Formula & Theory & Remark & Formation energy [eV/atom] \\
\hline
amorphous Si89Sc6Al5 oxide & ML-r²SCAN & a learned potential made the glass & -2.96 \\
Ti0.46Si0.27Ta0.27O2.13 glass & ML-r²SCAN & a learned potential made the glass & -2.89 \\
amorphous Si67Y23Ta10 oxide & ML-r²SCAN & a learned potential made the glass & -3.11 \\
silicon lanthanum aluminum oxynitride glass (Si0.73La0.24Al0.03O1.114N0.501) & ML-r²SCAN & a learned potential made the glass & -2.49 \\
Mg0.53Al0.28Si0.19O1.33 glass & ML-r²SCAN & a learned potential made the glass & -2.96 \\
Te0.49S0.37Sb0.14 glass & ML-r2SCAN+D3 & a learned potential made the glass & 0.01 \\
Se0.7Si0.16Sb0.07Te0.07 glass & ML-r2SCAN+D3 & a learned potential made the glass & -0.18 \\
amorphous Ta37Y38Si25 oxynitride with 34% N & ML-r²SCAN & a learned potential made the glass & -2.56 \\
Te0.57Si0.35Ge0.08 glass & ML-r2SCAN+D3 & a learned potential made the glass & 0.03 \\
Te0.58Sb0.23S0.1Ge0.09 glass & ML-r2SCAN+D3 & a learned potential made the glass & -0.02 \\
silicon lanthanum aluminum oxynitride glass (Si0.44La0.36Al0.2O0.97N0.5) & ML-r²SCAN & a learned potential made the glass & -2.60 \\
scandium silicon oxynitride glass (Sc0.51Si0.49O1.269N0.317) & ML-r²SCAN & a learned potential made the glass & -2.88 \\
silicon lanthanum titanium oxynitride glass (Si0.47La0.41Ti0.12O1.563N0.155) & ML-r²SCAN & a learned potential made the glass & -3.13 \\
Se0.51Ge0.36As0.13 glass & ML-r2SCAN+D3 & a learned potential made the glass & -0.11 \\
Se-Sb glass (25 at.% Sb, balance Se) & ML-r2SCAN+D3 & a learned potential made the glass & -0.05 \\
Si0.59Nb0.35Mg0.06O2.11 glass & ML-r²SCAN & a learned potential made the glass & -2.85 \\
Te0.57As0.18Si0.13Se0.12 glass & ML-r2SCAN+D3 & a learned potential made the glass & 0.02 \\
Ge0.42Se0.37Si0.11As0.1 glass & ML-r2SCAN+D3 & a learned potential made the glass & -0.07 \\
amorphous Al67Y27Si6 oxide & ML-r²SCAN & a learned potential made the glass & -3.30 \\
amorphous Sb5Ga7S88 & ML-r2SCAN+D3 & a learned potential made the glass & -0.05 \\
amorphous Si58La30Ta12 oxynitride with 39% N & ML-r²SCAN & a learned potential made the glass & -2.40 \\
Al0.68Ta0.19Si0.07Sr0.06O1.69 glass & ML-r²SCAN & a learned potential made the glass & -3.09 \\
amorphous Sc74Sb26 oxynitride with 13% N & ML-r²SCAN & a learned potential made the glass & -2.72 \\
Te0.74Sb0.26 glass & ML-r2SCAN+D3 & a learned potential made the glass & 0.03 \\
Ge0.51S0.49 glass & ML-r2SCAN+D3 & a learned potential made the glass & -0.18 \\
amorphous Si94Mg6 oxynitride with 15% N & ML-r²SCAN & a learned potential made the glass & -2.57 \\
amorphous Ge19Sb21As2Ga58 & ML-r2SCAN+D3 & a learned potential made the glass & -0.25 \\
amorphous Si53Mg21Al14Ti12 oxide & ML-r²SCAN & a learned potential made the glass & -2.98 \\
silicon yttrium oxynitride glass (Si0.83Y0.17O1.123N0.528) & ML-r²SCAN & a learned potential made the glass & -2.38 \\
Si0.89Al0.11Ox glass & ML-r²SCAN & a learned potential made the glass & -2.92 \\
amorphous Ti49Si42Pd9 oxide & ML-r²SCAN & a learned potential made the glass & -2.82 \\
Si0.8Y0.2Ox glass & ML-r²SCAN & a learned potential made the glass & -3.08 \\